README: all listed values are machine-learned estimates of what the stated method would give and should not be cited as calculations or measurements. Some random noise has been added.

For the Hf_i defect paired with Co at a site normally held by Si at nearest-neighbour distance in SiGe (F-43m), the neutral-pair binding energy (positive when the pair is more stable than its separate neutral parts) expected from estimated HSE06 is 2.2 eV.
The table lists the estimated HSE06 defect-pair binding energy (all species neutral, positive for attraction) for a pair of adjacent defects in SiGe, ordered as zinc blende (the real alloy is random) comprising the Sc-on-Ge substitution and an interstitial C atom as 2.30 eV.
As for Cr substituting for Ge next to Se substituting for Si in SiGe (F-43m) (remark: all defects neutral), the pair binding energy with estimated HSE06 comes out at 1.9 eV.
Our estimated HSE06 estimate of the overall binding energy for a cluster of two Zn and one Mg substituted next to a vacancy in Si (remark: all defects neutral) is 5.71 eV.
The short answer is that the estimated HSE06 binding energy (cost of moving the two defects far apart, all species neutral) for a single Sc atom replacing Ge in the first coordination shell of B substituting for Si in SiGe, ordered as zinc blende (the real alloy is random) is 0.5 eV.
Estimated pair binding energy (energy of the isolated neutral defects minus that of the neutral pair) for F on a host lattice site directly beside Hf at a site normally held by Si in Si (estimated HSE06): 2.74 eV.
For the P-on-Ge substitution with an extra Sc atom between lattice sites as its nearest neighbour in SiGe (F-43m), estimated HSE06 gives the pair binding energy (energy of the isolated neutral defects minus that of the neutral pair) as 0.3 eV.
The estimated HSE06 functional places the capture energy (drop in energy on adding one neutral interstitial to the neutral cluster) for one Pd atom in an interstitial position trapped by a vacancy decorated with four Al on adjacent substitutional sites in Si at 2.3 eV.
For a system consisting of a single Ta interstitial adjacent to one Hf atom in an interstitial position in silicon, the estimated HSE06 defect binding energy (pair and separate parts all uncharged, positive means bound) is about 1.7 eV.
Estimated HSE06 | a complex of Mg occupying one Ge site and the Sn-on-Si substitution at nearest-neighbour separation in SiGe, ordered as zinc blende (the real alloy is random) | binding energy (drop in energy from two distant neutral defects to one neutral pair) | 0.6 eV
Applied to interstitial Mn and the Au_Ge substitutional defect side by side in Ge (Fd-3m), estimated HSE06 gives the binding energy (energy released when two neutral defects form a neutral pair) as about 1.7 eV.
